Estimates from a network trained on simulations (not calculations):

ML-r2SCAN with hybrid band edges run on amorphous B2O3 on Ga2AsP (remark: a learned potential made the glass; this method failed a lab check) finished: electron barrier = 3.90 eV
ML-r2SCAN with hybrid band edges run on amorphous Y0.6B0.4O1.5 on GaN (remark: a learned potential made the glass; this method failed a lab check) finished: electron barrier = 2.41 eV
ML-r2SCAN with hybrid band edges run on Hf₀.₇Ta₀.₃O₂.₁₅ in contact with single-layer WS₂ (remark: a learned potential made the glass; this method failed a lab check) finished: electron barrier = 1.39 eV
ML-r2SCAN with hybrid band edges run on amorphous Ca0.9Si0.1O1.1 on monolayer WS2 (remark: a learned potential made the glass; this method failed a lab check) finished: electron barrier = 3.01 eV
ML-r2SCAN with hybrid band edges run on Hf₀.₉P₀.₁O₂.₀₅ in contact with Ga₂AsP (remark: a learned potential made the glass; this method failed a lab check) finished: electron barrier = 1.89 eV
ML-r2SCAN with hybrid band edges run on Zn₀.₈Si₀.₂O₀.₈₇N₀.₂₂ in contact with GaN (remark: a learned potential made the glass; this method failed a lab check) finished: electron barrier = 0.25 eV
ML-r2SCAN with hybrid band edges run on Ca₀.₉Ga₀.₁O₁.₀₅ in contact with GaN (remark: a learned potential made the glass; this method failed a lab check) finished: electron barrier = 1.03 eV
ML-r2SCAN with hybrid band edges run on GeO₂ in contact with Ga₂AsP (remark: a learned potential made the glass; this method failed a lab check) finished: electron barrier = 0.54 eV
ML-r2SCAN with hybrid band edges run on amorphous La0.8Hf0.2O1.6 on GaN (remark: a learned potential made the glass; this method failed a lab check) finished: electron barrier = 1.79 eV
ML-r2SCAN with hybrid band edges run on Al₀.₆Zr₀.₄O₁.₇ in contact with Si (remark: a learned potential made the glass; this method failed a lab check) finished: electron barrier = 1.43 eV
ML-r2SCAN with hybrid band edges run on Ta₀.₆Ti₀.₄O₂.₃ in contact with Ge₇Sn (remark: a learned potential made the glass; this method failed a lab check) finished: electron barrier = 1.75 eV
ML-r2SCAN with hybrid band edges run on Ge₀.₈Si₀.₂O₁.₂₂N₀.₅₂ in contact with 4H-SiC (remark: a learned potential made the glass; this method failed a lab check) finished: electron barrier = 0.17 eV
ML-r2SCAN with hybrid band edges run on B₀.₈Ti₀.₂O₁.₆ in contact with 4H-SiC (remark: a learned potential made the glass; this method failed a lab check) finished: electron barrier = 1.38 eV
ML-r2SCAN with hybrid band edges run on Sc₀.₈In₀.₂O₁.₅ in contact with InGaAs₂ (remark: a learned potential made the glass; this method failed a lab check) finished: electron barrier = 2.06 eV
ML-r2SCAN with hybrid band edges run on BTmO₃ in contact with 4H-SiC (remark: a learned potential made the glass; this method failed a lab check; 4f levels left out) finished: electron barrier = 1.42 eV
ML-r2SCAN with hybrid band edges run on Ti₀.₈Sc₀.₂O₁.₉ in contact with GaN (remark: a learned potential made the glass; this method failed a lab check) finished: electron barrier = 0.74 eV